crystal; space group; method; result
Li2CdSiTe3S; Cm; ML-r²SCAN; ion-clamped dielectric constant (r²SCAN) 6.0
Nb2O4F; Cc; ML-r²SCAN+U and HSE06; electronic part of the relative permittivity (εel) 5.5
CuGa4O7; Cmcm; ML-HSE06, on the structure from r²SCAN+U+rVV10; high-frequency dielectric constant (HSE06) 3.5
SrLuIO6; P-31c; ML-r²SCAN; electronic part of the relative permittivity (εel) 3.3
Cd2V2O7; C2/c; ML-r²SCAN; ion-clamped dielectric constant (r²SCAN) 4.1
(NH4)2RbInF6; Fm-3m; ML-r²SCAN; ion-clamped dielectric constant (r²SCAN) 2.1
Ba6Ca2Te6S3O23; P1; ML-r²SCAN; electronic part of the relative permittivity (εel) 3.5
Cs8Tl3Ta2O6F9; I4mm; ML-r²SCAN; ion-clamped dielectric constant (r²SCAN) 3.0
Sr4Ca2In3Ag3Se12; C2/c; ML-r²SCAN; ion-clamped dielectric constant (r²SCAN) 6.5
Rb3Mn2F7; I4/mmm; ML-r²SCAN+U and HSE06; electronic part of the relative permittivity (εel) 2.1
lithium pertechnetate; Cmcm; ML-r²SCAN; electronic part of the relative permittivity (εel) 3.2
ordered Y3MgGaSe3.5S3.5; I222; ML-HSE06; electronic part of the relative permittivity (εel) 6.6